Q: What does ML-HSE06 + SOC give for the interface of Si0.46875Ge0.53125 with Ge, strained to Si0.75Ge0.25 (001) (remark: this method failed a lab check)?
A: The CBO (Ge − Si0.46875Ge0.53125) is 0.20 eV.

Q: What does ML-HSE06 + SOC give for the interface of In0.1875Al0.4375Ga0.375As with In0.1875Al0.8125As0.6875Sb0.3125, strained to In0.375Al0.625As (001) (remark: this method failed a lab check)?
A: The CBO (In0.1875Al0.8125As0.6875Sb0.3125 − In0.1875Al0.4375Ga0.375As) is 0.32 eV.

Q: What does ML-HSE06 + SOC give for the interface of InAs0.75P0.25 with GaSb, strained to InP (110) (remark: this method failed a lab check)?
A: The CBO (GaSb − InAs0.75P0.25) is 0.69 eV.

Q: What does ML-HSE06 + SOC give for the interface of In0.5Al0.0625Ga0.4375As with In0.3125Al0.6875As, strained to InP (110) (remark: this method failed a lab check)?
A: The CBO (In0.3125Al0.6875As − In0.5Al0.0625Ga0.4375As) is 0.64 eV.

Q: What does ML-HSE06 + SOC give for the interface of In0.8125Al0.1875Sb with In0.1875Ga0.8125Sb, strained to GaSb (001) (remark: this method failed a lab check)?
A: The CBO (In0.1875Ga0.8125Sb − In0.8125Al0.1875Sb) is -0.17 eV.

Task: estimate the ML-HSE06 + SOC result for In0.375Ga0.625As0.875Sb0.125/In0.5Al0.5As0.5625P0.4375 on InP(110) (remark: this method failed a lab check).
Answer: CBO (In0.5Al0.5As0.5625P0.4375 − In0.375Ga0.625As0.875Sb0.125) 0.57 eV

Task: estimate the ML-HSE06 + SOC result for the interface of In0.1875Ga0.8125Sb with In0.25Al0.75As0.1875Sb0.8125, strained to GaSb (110) (remark: this method failed a lab check).
Answer: CBO (In0.25Al0.75As0.1875Sb0.8125 − In0.1875Ga0.8125Sb) 0.48 eV

Q: What does ML-HSE06 + SOC give for the interface of Mg0.125Cd0.1875Zn0.6875O with In0.0625Al0.6875Ga0.25N, strained to Al0.5625Ga0.4375N (0001) (remark: this method failed a lab check)?
A: The CBO (In0.0625Al0.6875Ga0.25N − Mg0.125Cd0.1875Zn0.6875O) is 1.28 eV.